Machine-learned estimates follow: all values approximate what the named method would give, and none is a calculation or measurement. Some random noise has been added.

For a substitutional S atom at the Ta5Si3/SiGe(001) interface (remark: an idealized interface), ML-predicted r2SCAN gives the segregation energy (dopant energy at the best interface site minus that inside the semiconductor) as about -3.4 eV.
If ML-predicted r2SCAN+rVV10 is used for the Ag(001)/Al-ended Ti2AlC(0001) (211 MAX structure) junction incorporating F impurities at 5.2e14 cm⁻² (remark: this method has passed no lab check, and failed one on pairs that react), the resulting film-substrate work of separation (including relaxation, with the impurity remaining on the surface where it is more stable) is 1.4 J/m².
With ML-predicted r2SCAN+rVV10, the relaxed adhesion energy (work per area to split the interface, minimized over which surface keeps the impurity) for the Os(0001)/W-ended WC(0001) (tungsten carbide structure) boundary decorated with Si at a coverage of 0.38 ML (remark: this method has passed no lab check, and failed one on pairs that react) is about 3.72 J/m2.
For an interface holding B at a coverage of 1/3 ML between Cu(111) and Ga2O3(010) (β-gallia structure) (remark: this method failed a lab check: a work of adhesion's change between two substrates), the impurity-modified work of separation at the ML-predicted r2SCAN+rVV10 level of theory is about 1.6 J/m².
If ML-predicted r2SCAN is used for the Cu(001)/C-ended tungsten carbide-type WC(0001) interface with 2.9 atoms of Cl per square nanometre (remark: not checked against measurements), the resulting relaxed interfacial work of separation is about 2.8 J/m².
Note on the Al3Sc(111)/IrO2(110) (rutile structure) interface after the addition of Cl impurities at 6.7e14 cm⁻² (remark: this method has passed no lab check, and failed one on pairs that react): interfacial work of separation (both surfaces relaxed, impurity retained by the one that binds it more strongly) with ML-predicted r2SCAN+rVV10 is 2.49 J/m2.
In this work, the binding energy (energy released when two neutral defects form a neutral pair) for monolayer MoSe2 with substitutional C on the Se site sitting right next to one Hf atom adsorbed on the sheet at the ML-predicted HSE06 level is 2.6 eV.
In the case of a film of Cr(110) on Y2SiO5(001) (X2 oxyorthosilicate structure) with a sheet density of 9.7e14 F atoms per cm² at the interface (remark: this method failed a lab check: a work of adhesion's change between two substrates), the work of adhesion (energy per area to part the interface into relaxed surfaces, leaving the impurity where the energy is lower) from ML-predicted r2SCAN+rVV10 is 1.34 J/m².
Our ML-predicted r2SCAN+rVV10 estimate of the film-substrate work of separation (including relaxation, with the impurity remaining on the surface where it is more stable) for Mo(110) deposited over 10.3 N atoms per square nanometre on baddeleyite-type HfO2(111) (remark: this method failed a lab check: a work of adhesion's change between two substrates) is 0.50 J/m².
According to ML-predicted r2SCAN, the segregation energy (final minus initial energy as the dopant leaves the semiconductor interior for the best interface site) for the C-on-Si substitution at the Si(110) face beneath a layer of NiGe (remark: an idealized interface) equals about -0.6 eV.
Result for the Co_Ti substitutional defect with Bi on the O sublattice as its nearest neighbour in rutile TiO2, ML-predicted HSE06 level, defect-pair binding energy (all species neutral, positive for attraction): 2.41 eV.
The pair binding strength (energy by which the neutral pair lies below its separate neutral constituents) for Ru on the Ga sublattice in the first coordination shell of the Sc interstitial in GaN, according to ML-predicted HSE06, is about 1.37 eV.
The ML-predicted HSE06 data give the neutral binding energy (referenced to the two isolated neutral defects, positive if pairing is favoured) for InGaZnO4 containing W at a site normally held by Ga and As on the Ga sublattice as nearest neighbours as 0.9 eV.
For Ti on the Si sublattice and the Nb interstitial in adjacent positions in the silicon lattice, the ML-predicted HSE06 complex binding energy (sum of the two neutral formation energies minus that of the neutral pair) is 1.89 eV.
ML-predicted r2SCAN+rVV10 puts the work of separation (relaxed separated slabs minus the joined interface, per unit area, with the impurity on its preferred side) for the interface between Rh(001) and zircon-type ScPO4(100) containing 7.9e14 O atoms per square centimetre (remark: this method failed a lab check: a work of adhesion's change between two substrates) at about 0.8 J/m².
If you need the interface segregation energy for Ag at an interstitial site at the interface of ErS (relaxed from COD 1527342) on Si(111) (remark: an idealized interface), ML-predicted r2SCAN gives -3.2 eV.
The entry for the centre in SiGe (F-43m) resulting from the capture of the C_i defect by an empty Ge lattice site (remark: all defects neutral) records the ML-predicted HSE06 defect-defect binding energy as 3.49 eV.
